Output of a DFT surrogate.

Q: What does ML-r²SCAN on a learned potential's paths give for Ac interstitial migration in Ac<sub>4</sub>N<sub>5</sub> in Pbam, #55 (path: the easiest)?
A: The E<sub>m</sub> is 0.92 eV.

Task: estimate the ML-r²SCAN+rVV10 on a learned potential's paths result for Ba migration by the vacancy mechanism in BaMgAs in P-6m2 (path: the easiest).
Answer: E<sub>m</sub> 1.12 eV

Q: What does ML-r²SCAN on a learned potential's paths give for P interstitial migration in CoMnP<sub>8</sub> in C2/c, #15 (path: the easiest)?
A: The E<sub>m</sub> is 0.96 eV.

Task: estimate the ML-HSE06 on a learned potential's paths result for O migration by the vacancy mechanism in YScO3 in Pnma (charge: -2, path: the easiest).
Answer: E<sub>m</sub> 0.51 eV

Q: What does ML-HSE06 on a learned potential's paths give for Zn vacancy hopping in Au<sub>2</sub>ZnO<sub>4</sub> in Imma, #74 (ion charge: 2, path: the easiest)?
A: The E<sub>m</sub> is 0.90 eV.

Task: estimate the ML-r²SCAN on a learned potential's paths result for S vacancy hopping in Cs<sub>3</sub>S<sub>4</sub> in Fd-3m, #227 (path: the easiest).
Answer: E<sub>m</sub> 0.75 eV

Task: estimate the ML-r²SCAN on a learned potential's paths result for Se vacancy hopping in WCu<sub>3</sub>Se<sub>4</sub> in P-43m, #215 (path: the easiest).
Answer: E<sub>m</sub> 1.38 eV

Q: What does ML-r²SCAN+rVV10 on a learned potential's paths give for Te interstitial migration in CdZnTe<sub>2</sub> in Pmc2<sub>1</sub>, #26 (path: the easiest)?
A: The E<sub>m</sub> is 0.19 eV.

Q: What does ML-r²SCAN on a learned potential's paths give for O vacancy hopping in Ti<sub>4</sub>SrRa<sub>3</sub>O<sub>12</sub> in I4mm, #107 (ion charge: -2, path: the easiest)?
A: The E<sub>m</sub> is 0.57 eV.

Q: What does ML-r²SCAN on a learned potential's paths give for O interstitial migration in Ti<sub>6</sub>O in P-31c, #163 (path: the easiest)?
A: The E<sub>m</sub> is 2.16 eV.

Task: estimate the ML-r²SCAN on a learned potential's paths result for La vacancy hopping in pyrochlore Ce<sub>2</sub>La<sub>2</sub>O<sub>7</sub> (ion charge: 3, path: the easiest).
Answer: E<sub>m</sub> 2.38 eV

Task: estimate the ML-r²SCAN on a learned potential's paths result for Al migration by the vacancy mechanism in NbMn6Al6Si8 in I4/mmm (path: the easiest).
Answer: E<sub>m</sub> 1.17 eV